Machine-learning estimates, not calculations

2H-MoS2, C substitutional on S adjacent to a Ca substitutional on Mo by estimated HSE06 hybrid DFT → binding energy (isolated defects minus complex) for (C_{S}-Ca_{Mo})^0 from C_{S}^0 + Ca_{Mo}^0 1.43 eV
ceria (CeO2) (Fm-3m), C substitutional on O adjacent to a K substitutional on Ce by surrogate HSE06 hybrid DFT → binding energy (isolated defects minus complex) for (C_{O}-K_{Ce})^5+ from C_{O}^6+ + K_{Ce}^- 1.93 eV
monoclinic HfO2 (P21/c), Zr substitutional on Hf adjacent to the Mn interstitial by estimated HSE06 hybrid DFT → binding energy (isolated defects minus complex) for (Zr_{Hf}-Mn_{i})^2- from Zr_{Hf}^- + Mn_{i}^- 0.12 eV
ZB GaAs, Ta substitutional on Ga adjacent to a Zn substitutional on Ga by ML-predicted HSE06 hybrid DFT → binding energy (isolated defects minus complex) for neutral pair from neutral constituents 1.29 eV
monoclinic ZrO2, C substitutional on Zr adjacent to the O self-interstitial by estimated HSE06 hybrid DFT → binding energy (isolated defects minus complex) for (C_{Zr}-O_{i})^0 from C_{Zr}^0 + O_{i}^0 0.8 eV
diamond cubic Si (Fd-3m), substitutional B impurity adjacent to a substitutional vanadium impurity by ML-predicted HSE06 hybrid DFT → binding energy (isolated defects minus complex) for (B_{Si}-vanadium_{Si})^- from B_{Si}^- + vanadium_{Si}^0 0.14 eV
wurtzite ZnO, C substitutional on O adjacent to a Cu substitutional on Zn by ML-predicted HSE06 hybrid DFT → binding energy (isolated defects minus complex) for neutral pair from neutral constituents 0.6 eV
bixbyite In2O3 (Ia-3), Ca on In's site next to a vacancy of O by surrogate HSE06 hybrid DFT → binding energy (isolated defects minus complex) for neutral pair from neutral constituents 2.93 eV
Si2N2O (Cmc21), Ga on N's site next to N on O's site by ML-HSE06 hybrid DFT → binding energy (isolated defects minus complex) for (Ga_{N}-N_{O})^2- from Ga_{N}^- + N_{O}^- -0.47 eV
beta-Ga2O3 (C2/m), Mg substitutional on Ga adjacent to the F interstitial by ML-HSE06 hybrid DFT → binding energy (isolated defects minus complex) for (Mg_{Ga}-F_{i})^2- from Mg_{Ga}^- + F_{i}^- -0.02 eV
HfZrO4 (Pc), Al substitutional on Hf adjacent to the Mn interstitial, ordered alloy structure by ML-estimated HSE06 hybrid DFT → binding energy (isolated defects minus complex) for neutral pair from neutral constituents 3.59 eV
alpha-quartz SiO2 (P3221), K substitutional on Si adjacent to the F interstitial by surrogate HSE06 hybrid DFT → binding energy (isolated defects minus complex) for (K_{Si}-F_{i})^3- from K_{Si}^2- + F_{i}^- 0.1 eV
4H-SiC (P63mc), Cd substitutional on C adjacent to the Mn interstitial by ML-predicted HSE06 hybrid DFT → binding energy (isolated defects minus complex) for (Cd_{C}-Mn_{i})^+ from Cd_{C}^0 + Mn_{i}^+ 2.3 eV
quartz-type GeO2, C substitutional on O adjacent to a Sn substitutional on Ge by ML-HSE06 hybrid DFT → binding energy (isolated defects minus complex) for (C_{O}-Sn_{Ge})^0 from C_{O}^0 + Sn_{Ge}^0 0.16 eV
θ-Al2O3, N substitutional on O adjacent to the Cu interstitial by estimated HSE06 hybrid DFT → binding energy (isolated defects minus complex) for (N_{O}-Cu_{i})^3+ from N_{O}^+ + Cu_{i}^2+ -0.41 eV
zinc-blende InP (F-43m), Re on In's site next to interstitial K by ML-predicted HSE06 hybrid DFT → binding energy (isolated defects minus complex) for (Re_{In}-K_{i})^2+ from Re_{In}^+ + K_{i}^+ -0.18 eV
zinc-blende ZnSe (F-43m), Ba substitutional on Zn adjacent to a Ge substitutional on Zn by ML-HSE06 hybrid DFT → binding energy (isolated defects minus complex) for neutral pair from neutral constituents 0.23 eV
cubic BAs (F-43m), vacancy of B next to interstitial N by surrogate HSE06 hybrid DFT → binding energy (isolated defects minus complex) for (V_{B}-N_{i})^- from V_{B}^0 + N_{i}^- 2.23 eV
BN (F-43m), Ge substitutional on B adjacent to the H interstitial by surrogate HSE06 hybrid DFT → binding energy (isolated defects minus complex) for (Ge_{B}-H_{i})^0 from Ge_{B}^+ + H_{i}^- 1.75 eV
C-type Y2O3, In substitutional on Y adjacent to a Li substitutional on Y by ML-estimated HSE06 hybrid DFT → binding energy (isolated defects minus complex) for (In_{Y}-Li_{Y})^2- from In_{Y}^0 + Li_{Y}^2- 0.18 eV
zinc-blende SiGe, Bi substitutional on Ge adjacent to a P substitutional on Ge, ordered alloy structure by estimated HSE06 hybrid DFT → binding energy (isolated defects minus complex) for neutral pair from neutral constituents 0.19 eV
wurtzite GaN (P63mc), Mg on Ga's site next to Sr on Ga's site by ML-HSE06 hybrid DFT → binding energy (isolated defects minus complex) for (Mg_{Ga}-Sr_{Ga})^2- from Mg_{Ga}^- + Sr_{Ga}^- -0.45 eV
InGaZnO4 (P2/m), Al substitutional on In adjacent to a Hf substitutional on In, ordered alloy structure by estimated HSE06 hybrid DFT → binding energy (isolated defects minus complex) for n-type limit, EF = Ec 0.09 eV
wurtzite AlN (P63mc), La on Al's site next to Sc on Al's site by ML-predicted HSE06 hybrid DFT → binding energy (isolated defects minus complex) for (La_{Al}-Sc_{Al})^0 from La_{Al}^0 + Sc_{Al}^0 0 eV